Approximate values from a learned model for known or invented materials (not first-principles results).

ML-DFT-r2SCAN run on RhMn (Cmmm), (2 0 1) facet finished: work function = 4.51 eV
ML-DFT-r2SCAN run on Zn3Ir (Pmmn), (1 3 0) facet finished: work function = 4.58 eV
ML-DFT-r2SCAN run on PaRu2CP (Cmcm), (112) surface finished: work function = 3.92 eV
ML-DFT-r2SCAN run on Pt2LaY7 (C2/m), (1 1 0) facet finished: work function = 3.00 eV
ML-r2SCAN+rVV10 run on Sc20C10Se3Cl2 (Cmcm), (0 1 0) facet finished: work function = 3.69 eV
ML-DFT-r2SCAN run on TbHoGe2Pt (C2/c), (0 1 0) facet finished: work function = 3.95 eV
ML-DFT-r2SCAN run on LuTe3 (Pm-3m), (111) surface finished: work function = 4.81 eV
ML-DFT-r2SCAN run on Ga2AgRh4Fe (P4/mmm), (1 0 3) facet finished: work function = 4.59 eV